Estimated by a model fitted to DFT

Within ML-estimated HSE06, a complex of a substitutional Si impurity at the Mo site and a substitutional Na impurity at the Mo site in 2H-MoS<sub>2</sub> is found to have a binding energy (positive if they attract) (Na_Mo(-1) + Si_Mo(0) → Na_Mo–Si_Mo(-1)) of 1.28 eV.
A complex of O at a substitutional site and N at a substitutional site in cubic diamond (C) was studied in ML-estimated HSE06, where its binding energy (positive if they attract) (Fermi level at the valence band's top) equals 0.1 eV.
Vacancy-assisted diffusion of substitutional O on P sites in GaP (2- charge state) was studied in estimated r2SCAN, where its migration barrier equals 2.81 eV.
A complex of the Ni interstitial and the Be interstitial in argutite (GeO<sub>2</sub>) was studied in ML-estimated HSE06, where its binding energy (positive if they attract) (Fermi level at mid-gap) equals -0.69 eV.
Within ML-predicted HSE06, B on Si's site next to a vacancy of Si in β-Si3N4 [P63/m] (remark: shallow levels aren't counted) is found to have a transition level above valence band (-2/-3) of 2.41 eV.
A complex of the H interstitial and a substitutional Li impurity at the Si site in 4H-SiC was studied in ML-HSE06 (remark: shallow levels aren't counted), where its transition level above valence band (0/-1) equals 0.85 eV.
I on O's site next to W on Hf's site in monoclinic HfO2 [P21/c] was studied in ML-predicted HSE06, where its binding energy (positive if they attract) (between neutral defects) equals 1.7 eV.
Sn on B's site next to interstitial Mn in BN [F-43m] was studied in ML-HSE06, where its binding energy (positive if they attract) (between neutral defects) equals 1.87 eV.
Within ML-predicted HSE06, a complex of the Ni interstitial and a substitutional Fe impurity at the Zn site in ZnSe is found to have a binding energy (positive if they attract) (Fermi level at the conduction band's bottom) of 0.28 eV.
Si on W's site next to interstitial S in 2H-WS2 [P63/mmc] was studied in ML-estimated HSE06, where its binding energy (positive if they attract) (Si_W(-1) + S_i(0) → Si_W–S_i(-1)) equals 0.72 eV.
Within surrogate HSE06, Ga on Sn's site next to interstitial Mn in rutile SnO2 [P42/mnm] (remark: shallow levels aren't counted) is found to have a transition level above valence band (+1/0) of 2.65 eV.
B on Ga's site next to La on Ga's site in InGaZnO4 [P2/m] (an ordered alloy) was studied in ML-HSE06, where its binding energy (positive if they attract) (B_Ga(+1) + La_Ga(+1) → B_Ga–La_Ga(+2)) equals 0.66 eV.
Within estimated HSE06, C on O's site next to Fe on Zr's site in monoclinic ZrO2 [P21/c] is found to have a binding energy (positive if they attract) (C_O(+3) + Fe_Zr(-1) → C_O–Fe_Zr(+2)) of 2.58 eV.
Within ML-HSE06, Pd on Si's site next to interstitial C in diamond cubic Si [Fd-3m] (remark: shallow levels aren't counted) is found to have a transition level below conduction band (+1/0) of 0.96 eV.
A complex of a substitutional Mg impurity at the Ga site and a substitutional Cu impurity at the Ga site in GaAs was studied in estimated HSE06 (remark: shallow levels aren't counted), where its transition level above valence band (-1/-2) equals 0.43 eV.
Within ML-predicted HSE06, a vacancy of Si next to a vacancy of Si in HfSiO4 [I41/amd] (remark: shallow levels aren't counted) is found to have a transition level above valence band (-1/-2) of 2.71 eV.